Surrogate-model predictions for real and hypothetical materials (not first-principles results).

With ML-r²SCAN, we obtain for Ba<sub>5</sub>Sr<sub>2</sub>Ca<sub>2</sub> (space group #164) a density of states at the Fermi level of 0.8 per eV per atom.
With ML-r²SCAN, we obtain for MgZr<sub>2</sub>Bi<sub>4</sub> (space group #10) a density of states at the Fermi level of 0.43 per eV per atom.
Calculations on YTe<sub>2</sub> (space group #129) with ML-r²SCAN+rVV10 yield a density of states at the Fermi level of 0.16 per eV per atom.
Calculations on Ta<sub>3</sub>AsS<sub>3</sub> (space group #176) with ML-r²SCAN yield a density of states at the Fermi level of 0.35 per eV per atom.
Calculations on AlZr<sub>5</sub>Ru<sub>4</sub> (space group #123) with ML-r²SCAN yield a density of states at the Fermi level of 0.29 per eV per atom.
Calculations on YRh6P4 (space group P-6m2) with ML-r²SCAN yield a density of states at the Fermi level of 0.45 per eV per atom.
Calculations on Zn<sub>3</sub>Co<sub>9</sub>As<sub>2</sub>Ru<sub>3</sub>Pt<sub>3</sub> (space group #1) with ML-r²SCAN yield a density of states at the Fermi level of 0.53 per eV per atom.
With ML-r²SCAN, we obtain for Sc<sub>2</sub>Rh<sub>4</sub>GaSb (space group #166) a density of states at the Fermi level of 0.7 per eV per atom.
With ML-r²SCAN, we obtain for Pd<sub>3</sub>Ni<sub>2</sub>Ga<sub>4</sub> (space group #12) a density of states at the Fermi level of 0.35 per eV per atom.
With ML-r²SCAN, we obtain for La<sub>8</sub>Ti<sub>9</sub>Ge<sub>16</sub>Ir<sub>4</sub>Pt<sub>3</sub> (space group #1) a density of states at the Fermi level of 0.41 per eV per atom.
Calculations on Ba<sub>4</sub>Sr<sub>8</sub>Al<sub>4</sub>Zn<sub>2</sub>Cu<sub>3</sub>Ag<sub>3</sub> (space group #59) with ML-r²SCAN+rVV10 yield a density of states at the Fermi level of 0.59 per eV per atom.
Calculations on LaNiGa<sub>2</sub> (space group #65) with ML-r²SCAN yield a density of states at the Fermi level of 0.64 per eV per atom.
Calculations on LaSi6Bi4Ru10Au3 (space group R-3m) with ML-r²SCAN yield a density of states at the Fermi level of 0.43 per eV per atom.
Calculations on Sr<sub>2</sub>Mo<sub>3</sub>PtGe<sub>4</sub> (space group #31) with ML-r²SCAN yield a density of states at the Fermi level of 0.41 per eV per atom.
Calculations on Ba2PtZn (space group Pbca) with ML-r²SCAN+rVV10 yield a density of states at the Fermi level of 0.64 per eV per atom.
With ML-r²SCAN, we obtain for Sc<sub>3</sub>NiCu<sub>3</sub> (space group #12) a density of states at the Fermi level of 0.68 per eV per atom.
With ML-r²SCAN, we obtain for TeMgPtFe<sub>2</sub> (space group #44) a density of states at the Fermi level of 0.46 per eV per atom.
Calculations on LaMgMn<sub>11</sub> (space group #44) with ML-r²SCAN yield a density of states at the Fermi level of 0.51 per eV per atom.
Calculations on BaLiZn2Al2 (space group P-3m1) with ML-r²SCAN yield a density of states at the Fermi level of 0.43 per eV per atom.
With ML-r²SCAN, we obtain for Sc<sub>5</sub>CoAg<sub>4</sub> (space group #123) a density of states at the Fermi level of 0.65 per eV per atom.
Calculations on TaPt<sub>9</sub>Zn<sub>2</sub> (space group #123) with ML-r²SCAN yield a density of states at the Fermi level of 0.67 per eV per atom.
With ML-r²SCAN, we obtain for UFe4Ni (space group F-43m, cubic) a density of states at the Fermi level of 1.1 per eV per atom.
Calculations on V<sub>2</sub>AgGe (space group #123) with ML-r²SCAN yield a density of states at the Fermi level of 0.39 per eV per atom.
With ML-r²SCAN, we obtain for Y<sub>2</sub>Au<sub>2</sub>O (space group #136) a density of states at the Fermi level of 0.36 per eV per atom.
With ML-r²SCAN, we obtain for SrRh (space group #63) a density of states at the Fermi level of 0.55 per eV per atom.
Calculations on Al<sub>4</sub>Cu<sub>5</sub>NiPd<sub>10</sub>Au<sub>16</sub> (space group #2) with ML-r²SCAN yield a density of states at the Fermi level of 0.31 per eV per atom.
With ML-r²SCAN, we obtain for YScSi<sub>4</sub>NiPt (space group #139) a density of states at the Fermi level of 0.38 per eV per atom.
With ML-r²SCAN, we obtain for Zr<sub>2</sub>Co<sub>12</sub>P<sub>7</sub> (space group #174) a density of states at the Fermi level of 0.30 per eV per atom.
With ML-r²SCAN+U, we obtain for Ag<sub>2</sub>V<sub>2</sub>F<sub>7</sub> (space group #12) a density of states at the Fermi level of 0.31 per eV per atom.
With ML-r²SCAN, we obtain for In<sub>2</sub>Ni<sub>2</sub>Sn (space group #15) a density of states at the Fermi level of 0.42 per eV per atom.
With ML-r²SCAN, we obtain for Ca<sub>3</sub>TiNb<sub>3</sub>N<sub>8</sub> (space group #166) a density of states at the Fermi level of 0.17 per eV per atom.
With ML-r²SCAN, we obtain for Y<sub>4</sub>NSe<sub>2</sub>S (space group #10) a density of states at the Fermi level of 0.32 per eV per atom.